# Machine-learning estimates for possibly hypothetical materials (not first-principles results)

According to ML-r²SCAN+rVV10, Zr₂AlTe₂ (space group I4/mmm) has an estimated band gap of 0.00 eV. At the ML-r2SCAN level, Pt₂Cu₂Se₃S (space group C2/c) shows a mean lattice thermal conductivity with one isotope of each element at 300 K by the Boltzmann equation in r2SCAN of 8.2 W/(m K). At the ML-r²SCAN+rVV10 level, Ru₂SrTe₅ (space group Pmn2₁) (remark: without LO-TO splitting) shows a highest zone-center phonon frequency of 234 cm-1. At the ML-HSE06 level, the (100) surface of Ra(BF4)2 (space group C2/m) (from the bulk band edges) shows an ionization energy of 11.22 eV. At the ML model of a dielectric-dependent hybrid + spin-orbit coupling level, the β-Al₀.₇₅Ga₁.₂₅O₃/β-AlGaO₃ heterojunction grown on β-Al₀.₂₅Ga₁.₇₅O₃(001) (remark: this method failed a lab check) shows a hole barrier from the first layer into the second of 0.06 eV. At the ML-r²SCAN+rVV10 with HSE06 band edges level, P-6m2 WC(10-10) on P-3m1 MgO2H2(0001) (remark: this method failed a lab check) shows an electron barrier of 5.37 eV. At the ML-r²SCAN+rVV10 level, the (101̄7) SnSb₃Se₆ surface (space group R3) shows a surface energy of 0.25 J/m2. At the ML-r²SCAN+rVV10 level, a Vac_{O}× center in Ta₄Ag₂O₁₁ (space group C2/m) (O-rich) shows a formation energy of 4.33 eV.